# Properties predicted by machine learning for known or invented materials

Compound & Symmetry & System & Functional & Result \\
\hline
Mg5Au4Al4 & I4/m & - & ML-DFT-r2SCAN & states at Fermi level with spin-orbit coupling 0.299 per eV per atom \\
BeBiB12H3O22 & P1 & - & ML-DFT-r2SCAN & largest longitudinal e 0.83 C/m² \\
SrLaCoGe & F-43m & - & ML-DFT-r2SCAN & reflectance (dip in reflectance) 44.9 % \\
La5Te5S2 & C2/m & - & ML-r²SCAN+rVV10 & lowest plasmon 9.0 eV \\
BeInCrS4 & Imma & at T = 300 K & ML-DFT-r2SCAN & median speed (heat carriers) 3.09 km/s \\
Ba3In2(TaO4)4 & P21/c & - & ML-DFT-r2SCAN & electron polaron binding 234 meV \\
La8Sc2Ir3Au3 & C2/m & - & ML-DFT-r2SCAN & plasmonic quality −ε1/ε2 at 633 nm 0.45 \\
Zn2Au2O3 & R-3m & - & ML-DFT-PBEsol & Young's modulus 81 GPa \\